Estimated by a model fitted to DFT

ML-HSE06 predicts that a Ge atom occupying a Zr site paired with an extra, interstitial F atom in Hf0.5Zr0.5O2 in hafnia's polar orthorhombic form, with Hf and Zr in alternate (001) planes (remark: shallow levels aren't counted) has a location of ε(+2/+1) above the valence band edge of 0.51 eV.
ML-predicted HSE06 gives a complex of sulfur at an oxygen site and interstitial cobalt in B1 MgO a binding energy (positive if they attract) (between neutral defects) of 0.35 eV.
estimated HSE06 gives the first-neighbour pair formed by Y substituting for Ge and a single Mn atom replacing Ge in quartz-type GeO2 a pair binding energy at total charge +1 of 0.8 eV.
surrogate HSE06 gives the C interstitial and Ti on the Y sublattice on neighbouring sites in bixbyite Y2O3 (remark: shallow levels aren't counted) a location of ε(+5/+3) above the valence band edge of 1.91 eV.
estimated HSE06 gives N on the O site next to a H atom at an interstitial site in wurtzite BeO (space group P63mc) (remark: shallow levels aren't counted) a +1/0 ionization level above the VBM of 0.56 eV.
ML-HSE06 gives a Sb atom occupying a B site next to W replacing a B atom in h-BN (space group P63/mmc) a complex binding energy with E_F at the valence band's top of -3.01 eV.
ML-estimated HSE06 gives the C_O-Mn_i pair in m-ZrO2 (remark: shallow levels aren't counted) a +7/+5 level relative to the VBM of 2.12 eV.
estimated HSE06 predicts that one H atom in an interstitial position directly beside the Zn_Al substitutional defect in theta-Al2O3 has a binding energy when E_F lies at the conduction band's bottom of -0.4 eV.
surrogate HSE06 gives migration of interstitial C in Sc2O3 (space group Ia-3) (bixbyite, charge 0) a migration energy of 2.4 eV.
ML-predicted HSE06 predicts that a Re_Cu substitution beside a B atom occupying a Cu site in cuprite Cu2O has a E_B (neutral) of -0.13 eV.
ML-predicted HSE06 predicts that the Nb_C–V_C complex in the 0 charge state in C (diamond-cubic) has a kinetic barrier to long-range diffusion of 9.14 eV.
surrogate HSE06 gives substitutional Ca on the Hf sublattice paired with Sc at a Hf site in polar orthorhombic HfO2 a complex binding energy with E_F at the conduction band's bottom of -0.28 eV.
ML-HSE06 gives the 1NN complex of substitutional As on the In site with the C_P substitutional defect in zinc-blende InP (space group F-43m) a neutral binding energy of 1.49 eV.
ML-estimated HSE06 gives F substituting for N as a nearest neighbour of interstitial Li in wurtzite GaN a defect-pair binding energy for F_N(0) + Li_i(+1) → F_N–Li_i(+1) of 0.44 eV.
ML-HSE06 gives the 1NN complex of one K atom in an interstitial position with the Fe_Ga substitutional defect in zinc-blende GaAs (remark: shallow levels aren't counted) a (+1/0) level measured from the valence band maximum of 0.16 eV.
surrogate HSE06 predicts that Ca on Sn's site next to F on O's site in rutile SnO2 has a charge-neutral pair binding energy of 3.2 eV.
ML-HSE06 gives P on N's site next to Ti on Si's site in β-Si3N4 (space group P63/m) (remark: shallow levels aren't counted) a +2/+1 level, VBM-referenced of 0.93 eV.
estimated HSE06 predicts that a complex of the K interstitial and Na substituting for Si at nearest-neighbour separation in α-quartz SiO2 (remark: shallow levels aren't counted) has a 0/-1 thermodynamic level (from VBM) of 2.7 eV.
ML-predicted HSE06 predicts that the Cl_N-O_N pair in 2H-AlN has a binding energy (attraction positive) for Cl_N(0) + O_N(-1) → Cl_N–O_N(-1) of 0.89 eV.
ML-predicted HSE06 predicts that substitutional Pt on the Ge sublattice next to Te replacing a Ge atom in diamond-cubic Ge (space group Fd-3m) (remark: shallow levels aren't counted) has a thermodynamic charge transition level (+2/+1) from the valence band of 0.06 eV.
estimated HSE06 gives substitutional B on the Mo site and the Se_S substitutional defect on neighbouring sites in 2H-MoS2 a binding energy (positive if they attract) (Fermi level at the conduction band's bottom) of 0.08 eV.
surrogate HSE06 gives a nearest-neighbor pair of Se on the O site and a N atom occupying an O site in hexagonal La2O3 (space group P-3m1) a binding energy for E_F pinned at the conduction band's bottom of 0.13 eV.
ML-r2SCAN predicts that diffusing Pt interstitials carrying total charge 0 in ZnTe (space group F-43m) (zinc-blende) has a migration barrier of 0.63 eV.
ML-estimated HSE06 gives the O_Ge substitutional defect next to the F_i defect in SiGe, ordered as zinc blende (the real alloy is random) (remark: shallow levels aren't counted) an energy of the +1/0 transition above the valence band top of 0.85 eV.
ML-predicted HSE06 gives the 0 state of Cd_int in In0.5Ga0.5As, with In and Ga in alternate (001) planes (the real alloy is mostly random) a migration enthalpy of 0.6 eV.
surrogate r2SCAN predicts that S on interstitial sites [-2] in orthorhombic YF3 has a diffusion barrier of 1.05 eV.
estimated HSE06 gives a complex of Ti substituting for C and a Ti atom occupying a Si site in 4H-SiC a binding energy, neutral complex from neutral partners of 0.47 eV.
ML-HSE06 predicts that the nearest-neighbour pair of the Li-on-Ga substitution and one Cl atom in place of a host Sb atom in zinc-blende GaSb has an energy lowering upon pairing, Cl_Sb(+2) + Li_Ga(-2) → Cl_Sb–Li_Ga(0) of 1.65 eV.
estimated HSE06 predicts that the Hf_Ti-Mg_Ti pair in anatase TiO2 has a binding energy (Fermi level at the host's own trapped hole's level) of 0.01 eV.
ML-predicted r2SCAN gives vacancy-mediated F_Rh (V_Rh partner) in Rh (space group Fm-3m) (fcc) a kinetic barrier to long-range diffusion of 1.05 eV.
ML-HSE06 predicts that the first-neighbour pair formed by Sb occupying one Ga site and the Zn_Ga substitutional defect in beta-Ga2O3 (remark: shallow levels aren't counted) has a transition level above valence band (+1/-1) of 3.81 eV.